A fitted model's guesses (not simulated directly):

ML-r2SCAN+rVV10 with HSE06 band edges gives fcc Ac(111) on tetragonal InGaSb$_2$(100) [zincblende (110)], fit 3 (remark: this method failed a lab check) an electron Schottky barrier of -0.08 eV.
ML-r2SCAN+rVV10 with HSE06 band edges predicts that fcc Co(100) on hexagonal SrIn$_2$P$_2$(10$\bar{1}$0) (remark: this method failed a lab check) has an electron Schottky barrier of 1.29 eV.
ML-r2SCAN+rVV10 with HSE06 band edges gives β-MoTe$_2$(001) on monoclinic Ga$_2$O$_3$(100) (remark: this method failed a lab check) an electron Schottky barrier of 1.01 eV.
ML-r2SCAN+rVV10 with HSE06 band edges gives Cmmm Ta5B6(010) on Immm CsS(011) (remark: this method failed a lab check) an electron Schottky barrier of 2.20 eV.
ML-r2SCAN+rVV10 with HSE06 band edges predicts that cubic YB$_6$(110) on TiO$_2$(112) [I4$_1$/amd] (remark: this method failed a lab check) has an electron Schottky barrier of 0.24 eV.
ML-r2SCAN+rVV10 with HSE06 band edges gives hcp Er(10$\bar{1}$0) on monoclinic HfO$_2$(10$\bar{1}$) (remark: this method failed a lab check; 4f levels left out) an electron Schottky barrier of 1.02 eV.
ML-r2SCAN+rVV10 with HSE06 band edges predicts that hexagonal Mo$_2$GaC(0001) on cuprite Cu$_2$O(111) (remark: this method failed a lab check) has an electron Schottky barrier of 0.75 eV.
ML-r2SCAN+rVV10 with HSE06 band edges gives fcc Pd(111) on cubic CsPbF$_3$(100) (remark: this method failed a lab check) an electron Schottky barrier of 2.25 eV.
ML-r2SCAN+rVV10 with HSE06 band edges gives tetragonal CoPt(100) on cubic RuSi(100) (remark: this method failed a lab check) an electron Schottky barrier of 0.40 eV.
ML-r2SCAN+rVV10 with HSE06 band edges predicts that Fm-3m Al(100) on F-43m AlAs(110) (remark: this method failed a lab check) has an electron Schottky barrier of 0.78 eV.
ML-r2SCAN+rVV10 with HSE06 band edges predicts that monoclinic Nb$_2$Se(100) on orthorhombic NiFe$_2$O$_4$(100) [spinel (110)] (remark: this method failed a lab check) has an electron Schottky barrier of 0.97 eV.
ML-r2SCAN+rVV10 with HSE06 band edges predicts that trigonal Zr$_5$Te$_6$(11$\bar{2}$0) on hexagonal K$_3$As(0001) (remark: this method failed a lab check) has an electron Schottky barrier of -0.12 eV.
ML-r2SCAN+rVV10 with HSE06 band edges gives cubic Ir(111) on trigonal Si$_3$N$_4$(10$\bar{1}$0) (remark: this method failed a lab check) an electron Schottky barrier of 4.42 eV.
ML-r2SCAN+rVV10 with HSE06 band edges predicts that TiSi$_2$(010) [Fddd] on rhombohedral ScAlCO(01$\bar{1}$2) (remark: this method failed a lab check) has an electron Schottky barrier of 0.52 eV.
ML-r2SCAN+rVV10 with HSE06 band edges gives tetragonal TaO$_2$(100) on double perovskite Ca$_3$WO$_6$(001) (remark: this method failed a lab check) an electron Schottky barrier of 0.43 eV.
ML-r2SCAN+rVV10 with HSE06 band edges gives fcc Ni(111) on emplectite BiCuS$_2$(001) (remark: this method failed a lab check) an electron Schottky barrier of 0.06 eV.